Estimated by a model fitted to DFT

Compound	Theory	Work of separation [J/m²]
lithium(100) covered by scandium trialuminide (110)	ML-estimated r²SCAN+rVV10	1.6